Output of a DFT surrogate (not first-principles results).

Compound; Space group; Case; Theory; Remark; Result
t-ZrO2(100)/hexagonal AlN(10-10) interface; -; -; ML-r²SCAN+rVV10; this method failed a lab check; work of separation per unit area 2.29 J/m2
MnPdAuIn; #216; neutral vacant palladium site (VPd), Pd-rich; ML-DFT-PBEsol; -; ΔE_f 0.92 eV
PbTiO3/SrZrxTi1−xO3 (x = 0.25) heterostructure, (001) orientation, at the in-plane lattice constant of PbTiO3; -; -; an ML model of a dielectric-dependent hybrid+SOC; this method failed a lab check; conduction-band offset (second layer minus the first layer) 0.14 eV
In34Hf20Si13Te33 glass; -; -; ML-r²SCAN+rVV10; a learned potential made the glass; formation energy per atom -0.30 eV per atom
Zr23Sc12In2Ga22; #166; -; ML-DFT-r2SCAN; -; intrinsic resistivity at 300 K 123 μΩ cm
Y2Lu4Cr3O18; #12; vacant lutetium site (VLu); ML-r²SCAN with HSE06 band edges; further charges may be stable; (0/−1) CTL above the VBM 1.42 eV
Ge27Si17Se56 glass; -; -; ML-r²SCAN+rVV10; a learned potential made the glass; elastic modulus 22.0 GPa
Y2O2(O2); #167; -; ML-DFT-r2SCAN; -; electronic contribution to the dielectric constant from r2SCAN 3.82
Ac4Co2AsN5; #15; -; ML-r²SCAN+rVV10; -; shear modulus 53 GPa
BaInNbO5; C2/c; (110) surface, from the bulk band edges; ML-DFT-r2SCAN; -; IP 5.66 eV
Sb8Ge5Sc5Se82 glass; -; -; ML-DFT-HSE06; a learned potential made the glass; estimated bandgap energy with band tails omitted 1.95 eV
(0001) Ca6La6Zn9P4Pt4 surface; #160; -; ML-DFT-r2SCAN; -; E_vac − E_F 2.67 eV